Machine-learning estimates, not calculations

Crystal; Symmetry; Case; Theory; Result
monoclinic ZrO2; -; nearest-neighbor pair of Ba replacing a Zr atom and Al substituting for Zr; ML-estimated HSE06; pair binding energy for a Fermi level at the host's own trapped hole's level 0.84 eV
alpha-Al2O3; -; substitutional B on the Al site as a nearest neighbour of a single Al atom replacing O; surrogate HSE06; binding energy (positive if they attract) (between neutral defects) 2.33 eV
zinc-blende AlAs; -; Cu on Al's site next to interstitial K; surrogate HSE06; binding energy (positive if they attract) (Fermi level at mid-gap) 1.02 eV
rhombohedral LaAlO3; -; complex of Cl in place of one O atom and substitutional Sb on the La sublattice; ML-estimated HSE06; binding energy, neutral complex from neutral partners 1.26 eV
diamond cubic Si; -; Au on Si's site next to interstitial Cl; surrogate HSE06; binding energy (attraction positive) for Au_Si(+1) + Cl_i(+1) → Au_Si–Cl_i(+2) 0.67 eV
quartz-type GeO2; -; Mg at a site normally held by Ge as a nearest neighbour of substitutional Sn on the Ge site; ML-predicted HSE06; pair binding energy at total charge -1 0.26 eV
4H-SiC; -; C_Si-Li_i complex; ML-estimated HSE06; binding energy of the neutral pair 0.66 eV
cubic Y2O3; -; La_Y-Sb_Y complex; ML-predicted HSE06; binding energy (positive if they attract) (between neutral defects) 0.17 eV
Si2N2O; Cmc21; complex of copper at a silicon site and an extra, interstitial chlorine atom; surrogate HSE06; fixed-charge binding energy for Cu_Si(-1) + Cl_i(0) → Cu_Si–Cl_i(-1) 2.51 eV
Hf0.5Zr0.5O2 in hafnia's polar orthorhombic form, with Hf and Zr in alternate (001) planes; -; 1NN complex of Ba at a site normally held by Zr with substitutional W on the Zr site; ML-estimated HSE06; association energy for Ba_Zr(-2) + W_Zr(-1) → Ba_Zr–W_Zr(-3) -0.12 eV
cubic In2O3; -; N on O's site next to interstitial Cl; ML-predicted HSE06; association energy for N_O(+2) + Cl_i(+1) → N_O–Cl_i(+3) -0.25 eV
tetragonal SrTiO3; -; As occupying one Ti site and substitutional Si on the O site side by side; ML-HSE06; binding energy of the pair in charge state +5 0.83 eV
2H-WSe2; P63/mmc; complex of manganese replacing a tungsten atom and oxygen substituting for selenium; surrogate HSE06; defect-pair binding energy for Mn_W(0) + O_Se(0) → Mn_W–O_Se(0) 0.12 eV
polar orthorhombic HfO2; -; phosphorus in place of one oxygen atom paired with scandium substituting for hafnium; ML-estimated HSE06; binding energy (attraction positive) for P_O(+5) + Sc_Hf(-1) → P_O–Sc_Hf(+4) 1.61 eV
hafnon, HfSiO4; -; H_i defect paired with the C_O substitutional defect at nearest-neighbour distance; estimated HSE06; reaction energy gain for C_O(0) + H_i(+1) → C_O–H_i(+1) 1.56 eV
wurtzite AlN; P63mc; C_N-Li_i pair; surrogate HSE06; equilibrium binding energy at the conduction band's bottom 0.83 eV
bulk hexagonal BN; -; complex of Be in place of one B atom and a Cu atom at an interstitial site; surrogate HSE06; binding energy (positive if they attract) (Be_B(-1) + Cu_i(+2) → Be_B–Cu_i(+1)) 2.95 eV
fluorite CaF2; -; nearest-neighbour pair of the C-on-F substitution and an extra Cu atom between lattice sites; ML-estimated HSE06; energy released by the reaction C_F(+1) + Cu_i(+1) → C_F–Cu_i(+2) 1.09 eV
rutile SnO2; P42/mnm; interstitial Cr atom and one Cl atom in place of a host O atom side by side; ML-HSE06; E_B (neutral) 0.18 eV
hexagonal GaN; -; Re_Ga substitution paired with a N atom at an interstitial site; ML-HSE06; complex binding energy for total charge 0 2.03 eV
zinc-blende GaSb; F-43m; Sb vacancy next to a F interstitial; ML-HSE06; complex binding energy with E_F at mid-gap 1.42 eV
beta-Ga2O3; C2/m; C on O's site next to interstitial Cr; ML-predicted HSE06; pair binding energy (C_O(0) + Cr_i(+1) → C_O–Cr_i(+1)) 1.06 eV
cubic GaAs; -; complex of a Fe atom at an interstitial site and an extra, interstitial Ga atom; estimated HSE06; binding energy (positive if they attract) (Fe_i(0) + Ga_i(+1) → Fe_i–Ga_i(+1)) 0.41 eV
fluorite CeO2; -; Fe-on-Ce substitution next to an interstitial N atom; ML-predicted HSE06; binding energy (positive if they attract) (Fe_Ce(-1) + N_i(0) → Fe_Ce–N_i(-1)) 1.23 eV